ML estimates for known or invented materials (not simulated directly):

When Al$_{17}$BrClH$_{17}$NO$_3$ (P-1) is calculated with ML-r2SCAN+rVV10 shifted to the HSE06 gap, the ideal solar conversion efficiency of a 0.5 micron thick PV cell without phonon-assisted absorption is 13.6 %.
When As$_2$OsTi$_6$ (P-62m) is calculated with ML-r2SCAN, the Drude plasma energy (maximum over directions) is 3.48 eV.
When Cu$_3$Se$_2$Te (Fdd2) is calculated with ML-r2SCAN+rVV10, the transverse contraction ratio is 0.419.
We ran ML-r2SCAN on FePtZn$_4$ (C2/m) and found that its absorptance averaged over the solar spectrum in the opaque limit is 38.0 %.
We ran ML-r2SCAN+rVV10 shifted to the HSE06 gap on K$_5$S$_3$ (I4/m) and found that its refractive index along the c axis at 589 nm is 1.93.
When BaCa$_2$Cu (I4/mmm) is calculated with ML-r2SCAN, the L* is 81.5.
We ran ML-r2SCAN on CoCuO$_6$V (P2$_1$) and found that its maximum thickness-shear-mode (TSM) coupling coefficient k² is 1.6 %.
We ran ML-r2SCAN on AlNiSi$_2$ (Cmcm) and found that its ε′(633 nm) is 6.6.
We ran ML-r2SCAN+rVV10 on Br$_2$CaCs$_2$I$_2$ (I4/mmm) and found that its m$_e$* in the ab plane is 0.43 m₀.
We ran ML-r2SCAN on Mg4PdZn2 (R-3m) and found that its volume-normalised absorption cross-section of a small spherical particle in water over 700–1350 nm is 3.83 μm²/μm³.
When BaScSi4 (Pbam) is calculated with ML-r2SCAN, the reflectivity (650 nm) is 54.6 %.
When the RuAl (110)/TiSi (110) (FeB structure) interface is calculated with ML-r2SCAN+rVV10 (remark: this method failed a lab check), the W$_{adh}$ (upper limit 2 × metal surface energy) is 3.62 J m-2.